Machine-learning estimates, not calculations

Q: What does ML-predicted r2SCAN+rVV10 give for Ba₂ZrS₄(001) covered by C-type Pr₂O₃(100)?
A: The ideal work of separation (W_sep) is 0.9 J m⁻².

Q: What does ML-predicted r2SCAN+rVV10 give for SrHfO₃(101) covered by SnF₄(001)?
A: The ideal work of separation (W_sep) is 0.75 J m⁻².

Task: estimate the ML-predicted r2SCAN+rVV10 result for Rb₂PtS₂(001) covered by BaI₂(100).
Answer: ideal work of separation (W_sep) 0.33 J m⁻²

Task: estimate the ML-predicted r2SCAN+rVV10 result for Fd-3m ZrW2(110) on Fm-3m Al(111).
Answer: ideal work of separation (W_sep) 4.26 J m⁻²

Q: What does ML-predicted r2SCAN+rVV10 give for RbSmO₂(101̄1) covered by V₃B₂(201) (remark: this method failed a lab check: work of separation)?
A: The ideal work of separation (W_sep) is 1.24 J m⁻².

Q: What does ML-predicted r2SCAN+rVV10 give for Sr₄P₂O(001) covered by V₃Si(100) (remark: this method failed a lab check: work of separation)?
A: The ideal work of separation (W_sep) is 2.16 J m⁻².

Task: estimate the ML-predicted r2SCAN+rVV10 result for Na₂Se(111) covered by ZnPtF₆(123̄2).
Answer: ideal work of separation (W_sep) 0.87 J m⁻²

Task: estimate the ML-predicted r2SCAN+rVV10 result for Co₂MnSi(111) covered by PdGe(111).
Answer: ideal work of separation (W_sep) 3.73 J m⁻²

Task: estimate the ML-predicted r2SCAN+rVV10 result for P-3m1 Ta2C(0001) on P6/mmm YGa2(10-11).
Answer: ideal work of separation (W_sep) 3.6 J m⁻²

Q: What does ML-predicted r2SCAN+rVV10 give for Al(111) covered by BaAg₂(011)?
A: The ideal work of separation (W_sep) is 1.33 J m⁻².

Q: What does ML-predicted r2SCAN+rVV10 give for Pm-3m YbHg(111) on P-31m CaSb2O6(11-20) (remark: this method failed a lab check: work of separation)?
A: The ideal work of separation (W_sep) is 2.76 J m⁻².

Task: estimate the ML-predicted r2SCAN+rVV10 result for I4/mmm OsAl2(001) on P-4m2 InGaSb2(100) [zincblende (110)].
Answer: ideal work of separation (W_sep) 1.35 J m⁻²

Q: What does ML-predicted r2SCAN+rVV10 give for P4mm BaTiO3(110) on R-3m Ba3V2O8(01-12)?
A: The ideal work of separation (W_sep) is 1.18 J m⁻².

Q: What does ML-predicted r2SCAN+rVV10 give for Sr₃P₂O₈(0001) covered by SiC₂N₄(111)?
A: The ideal work of separation (W_sep) is 1.21 J m⁻².

Q: What does ML-predicted r2SCAN+rVV10 give for SrMg(110) covered by TiB₂(101̄2)?
A: The ideal work of separation (W_sep) is 2.17 J m⁻².

Q: What does ML-predicted r2SCAN+rVV10 give for Ge(110) covered by SrMg(110) (remark: this method failed a lab check: work of separation)?
A: The ideal work of separation (W_sep) is 2.29 J m⁻².

Q: What does ML-predicted r2SCAN+rVV10 give for V₃Sb(111) covered by TaAs(001)?
A: The ideal work of separation (W_sep) is 3.76 J m⁻².

Task: estimate the ML-predicted r2SCAN+rVV10 result for Fm-3m Ag(111) on Ibam SiSe2(110) (remark: this method failed a lab check: work of separation).
Answer: ideal work of separation (W_sep) 0.39 J m⁻²

Task: estimate the ML-predicted r2SCAN+rVV10 result for Pm-3n W(110) on R-3m RbHoS2(0001) (remark: this method failed a lab check: work of separation).
Answer: ideal work of separation (W_sep) 0.43 J m⁻²

Task: estimate the ML-predicted r2SCAN+rVV10 result for ZnSb(100) covered by LiCoO₂(101̄4).
Answer: ideal work of separation (W_sep) 0.61 J m⁻²

Task: estimate the ML-predicted r2SCAN+rVV10 result for LaSeF(0001) covered by GaGeTe(0001).
Answer: ideal work of separation (W_sep) 0.41 J m⁻²

Q: What does ML-predicted r2SCAN+rVV10 give for Ni(110) covered by BaPd(010)?
A: The ideal work of separation (W_sep) is 2.04 J m⁻².

Task: estimate the ML-predicted r2SCAN+rVV10 result for P63/mmc Ti2AlN(0001) on I4/mcm Ir3Si(110).
Answer: ideal work of separation (W_sep) 6.53 J m⁻²

Q: What does ML-predicted r2SCAN+rVV10 give for PrMg₂(110) covered by Ni₃P(110)?
A: The ideal work of separation (W_sep) is 2.79 J m⁻².

Task: estimate the ML-predicted r2SCAN+rVV10 result for Pm-3m SrMg(110) on Fd-3m ZnAl2S4(110) (remark: this method failed a lab check: work of separation).
Answer: ideal work of separation (W_sep) 1.2 J m⁻²

Q: What does ML-predicted r2SCAN+rVV10 give for MgTe₂O₅(110) covered by Zn₂SnO₄(001) [spinel (100)]?
A: The ideal work of separation (W_sep) is 1.24 J m⁻².

Q: What does ML-predicted r2SCAN+rVV10 give for ZnSiN₂(100) covered by Cu(111) (remark: this method failed a lab check: work of separation)?
A: The ideal work of separation (W_sep) is 2 J m⁻².

Q: What does ML-predicted r2SCAN+rVV10 give for cubic GaN(100) covered by SrMg₂Sb₂(101̄1)?
A: The ideal work of separation (W_sep) is 2.43 J m⁻².

Q: What does ML-predicted r2SCAN+rVV10 give for Mg(0001) on W₂C(101) (remark: this method has passed no lab check, and failed one on pairs that react)?
A: The separation work is 2.66 J m⁻².

Task: estimate the ML-predicted r2SCAN+rVV10 result for P-6m2 NbN(10-10) on R-3m B13C2(01-15).
Answer: ideal work of separation (W_sep) 2.93 J m⁻²

Task: estimate the ML-predicted r2SCAN+rVV10 result for YGe₃(010) covered by BaPd(111).
Answer: ideal work of separation (W_sep) 1.98 J m⁻²

Q: What does ML-predicted r2SCAN+rVV10 give for I41md NbP(101) on C2/m Zn2V2O7(021) (remark: this method failed a lab check: work of separation)?
A: The ideal work of separation (W_sep) is 1.57 J m⁻².